PdZr on amorphous HfO2
functional: ML-r²SCAN
remark: a learned potential made the glass
rigid work of separation: 3.15 J m⁻²

melt-quenched amorphous Al–Si–Sr–O (23.2 at.% Al, 11.2 at.% Si, 4.2 at.% Sr and 61.4 at.% O)
functional: ML-r²SCAN
remark: a learned potential made the glass
estimated electronic band gap taking tail states into account: 4.30 eV

a-SiO2/(Tl,Y)Ox/a-HfO2 (Tl:Y = 75:25 in the interlayer)
functional: ML-r²SCAN
remark: a learned potential made the glass; this method failed a lab check; the HfO2 is largely crystalline
Vt shift: -1.024 V

InAs1−xPx (x = 0.8125)–InxAl1−xAs (x = 0.1875) heterointerface (substrate: InAs0.9375P0.0625(001))
functional: ML-HSE06 with spin–orbit coupling
remark: this method failed a lab check
valence-band edge of the first layer above that of the second layer: -0.06 eV

(001)-oriented monoclinic Sr2Li3SbO6 surface in C2/m
functional: ML-r²SCAN
r²SCAN adsorption energy of H: 0.34 eV

orthorhombic Zr2O4Co in Imm2
functional: ML-HSE
high-frequency dielectric constant: 6.68

(110)-oriented cubic Ga4ScLu surface in F-43m
functional: an ML model of the study of adsorption in HSE06+D4 (starting from r2SCAN's structures)
HSE06-D4 adsorption energy of CO: -1.61 eV

KMgF3(100) (Pm-3m)/InGaO3(11-20) (P6_3/mmc) interface
functional: ML-r2SCAN+rVV10
remark: this method failed a lab check
work of interfacial separation: 1.10 J m⁻²

MgFeAlSi2 in I-4m2
functional: ML-r²SCAN
formation enthalpy: -0.08 eV atom⁻¹

melt-quenched amorphous Nb–Si–Ti–O (21.7 at.% Nb, 5.6 at.% Si, 2.4 at.% Ti and 70.3 at.% O)
functional: ML-r2SCAN+rVV10
remark: a learned potential made the glass
Young's modulus (Y): 65 GPa

melt-quenched amorphous GaAsSbTe (atomic ratio Ga:As:Sb:Te = 7:25:23:45)
functional: ML-HSE
remark: a learned potential made the glass
estimated energy gap excluding band tails: 1.32 eV

film of Hf3Mo on a-Al2O3
functional: ML-r²SCAN
remark: a learned potential made the glass; this method failed a lab check
effective work function (EWF): 3.65 eV

Mg8Zn2Sn in Imm2
functional: ML-r²SCAN
plasma frequency: 5.07 eV

SrSnO3/AgTa0.25Nb0.75O3 on LaAl0.5Ga0.5O3(001)
functional: an ML model of a dielectric-dependent hybrid with spin–orbit coupling
remark: this method failed a lab check
valence-band edge of the first layer above that of the second layer: -1.60 eV

K2Zn(NH2)4 in P21/c
functional: ML-HSE
high-frequency dielectric constant: 2.55

amorphous C50H50 at 2.675 g/cm³
functional: ML-r2SCAN+rVV10
remark: a learned potential made the glass
Young's modulus (Y): 485 GPa

RbIrCl6 in R-3m, at 300 K
functional: ML-r2SCAN+rVV10
isotopically pure κph: 0.62 W/m-K

orthorhombic SnZnBaSe4 in Fdd2, neutral vacancy on the Se sublattice (VSe), Se-rich growth conditions
functional: ML-r2SCAN+rVV10
energy of formation: 1.64 eV

amorphous Ge17Sb5Te53S25
functional: ML-r2SCAN+rVV10
remark: a learned potential made the glass
formation energy: -0.05 eV atom⁻¹

monoclinic Sr2CuAs2O8 in C2/m
functional: ML-HSE
high-frequency dielectric constant: 2.83

tetragonal AlGaAg2S4 in I-4, vacancy on the Ag sublattice (VAg)
functional: ML-DD-RSH-CAM
remark: further charges may be stable
(0/−) charge transition level above the VBM: 0.30 eV

cubic AlTiAu2 in Fm-3m
functional: ML-r²SCAN
bulk modulus B0: 156 GPa

monoclinic C5H3NOS in P2_1/c
functional: ML-r2SCAN+rVV10
estimated band gap: 2.55 eV

film of Cu3Co on a-HfO2
functional: ML-r²SCAN
remark: a learned potential made the glass; this method failed a lab check
effective work function (EWF): 4.09 eV

hexagonal WTaSe4 in P-6m2
functional: ML-HSE
estimated band gap: 0.00 eV

rhombohedral Mn4Ca3MgO12 in R-3m
functional: ML-r2SCAN+U, with HSE06's ε∞
static dielectric constant ε0: 39.5

amorphous Mg55P29Cu16 oxide
functional: ML-r2SCAN with HSE06's shift
remark: a learned potential made the glass; this method failed a lab check
estimated optical gap E_opt from Tauc extrapolation: 4.69 eV

(110)-oriented tetragonal AlNaTe2 surface in I-42d
functional: ML-RPBE
adsorption energy of HCOO calculated with the RPBE functional: -1.07 eV

monoclinic strontium molybdate(VI) in P2_1/c, neutral vacancy on the Mo sublattice (VMo), Mo-rich growth conditions
functional: ML-r²SCAN
energy of formation: 11.73 eV

(110)-oriented tetragonal AuRhDy surface in I4mm
functional: ML-r²SCAN
surface energy γ: 1.16 J m⁻²

(110)-oriented cubic NiCoTi3GeC surface in F-43m
functional: ML-r²SCAN
vacuum work function: 3.78 eV

KNbO3–AgTaO3 heterointerface (substrate: PrScO3(001))
functional: an ML model of a dielectric-dependent hybrid with spin–orbit coupling
remark: this method failed a lab check
conduction-band edge of the second layer above that of the first layer: 0.76 eV